- In1 Te3 (space group P2$_{1}$/m), (001) surface plane: ML-vdW-DF-cx work function Φ 4.96 eV
- amorphous SiO$_{2}$-GeO$_{2}$-ZrO$_{2}$-TiO$_{2}$ (molar ratio 69:14:10:7): ML-r²SCAN+rVV10 (remark: a learned potential made the glass) modulus of elasticity in tension 61 GPa
- La4Mn5Ti4O22 (space group C2/m): ML-r²SCAN+U and PBEsol+U ε$_{∞}$ 7.82
- Au1 F9 Sn1 Sr2 (space group Pma2): ML-r2SCAN electron effective mass 1.00 m₀
- amorphous TiO$_{2}$-Ga$_{2}$O$_{3}$-Al$_{2}$O$_{3}$ (molar ratio 63:28.1:8.9): ML-r²SCAN+rVV10 (remark: a learned potential made the glass) density 4.29 g/cm^3
- amorphous SiO$_{2}$/HfO$_{2}$ gate stack with 75% Ta–25% Sr oxide dipole layer: ML-r2SCAN (remark: a learned potential made the glass; this method failed a lab check; the HfO2 is largely crystalline) ΔV$_{th}$ -0.440 V
- Zr(0001) on top of Sr-terminated SrZrO$_{3}$(101): ML-r²SCAN+rVV10 with HSE06 band edges n-type barrier height 0.82 eV
- C1 Ni1 Y1 (space group P4$_{2}$/mmc), (102) surface plane: ML-r2SCAN work function Φ 3.38 eV
- B2 Cu1 Nb2 (space group C2/m): ML-r2SCAN shear modulus of elasticity 159 GPa
- amorphous HfO$_{2}$-La$_{2}$O$_{3}$-B$_{2}$O$_{3}$ (molar ratio 86.4:9.1:4.5): ML-r²SCAN+rVV10 (remark: a learned potential made the glass) formation energy per atom -3.68 eV per atom
- NbSe$_{2}$ contact to 1L ZrS$_{2}$: ML-r²SCAN+rVV10 with HSE06 band edges (remark: this method failed a lab check) n-type barrier height 0.69 eV
- Ba3LaIn4 (space group P4/mmm): ML-r2SCAN ħω_p 3.46 eV
- diarsenic tritelluride (As$_{2}$Te$_{3}$) (space group R3c), (13$\bar{4}$1) surface plane, from the bulk band edges: ML-HSE06 IP 5.09 eV
- lithium dysprosium tetraphosphate (LiDyP$_{4}$O$_{12}$) (space group C2/c): ML-r²SCAN, quasi-harmonic to first order mean linear thermal expansion coefficient at 300 K from r2SCAN 8.2 ×10⁻⁶ K⁻¹
- As4 Cd2 Si1 Sn1 (space group I$\bar{4}$), selenium substitutional on silicon: ML-HSE06 (remark: further charges may be stable) (+1/0) charge transition level above the VBM 0.57 eV
- GaN–a-Ga$_{0.7}$In$_{0.3}$O$_{1.5}$ interface: ML-r²SCAN with hybrid band edges (remark: a learned potential made the glass; this method failed a lab check) CBO (barrier for electrons) -0.69 eV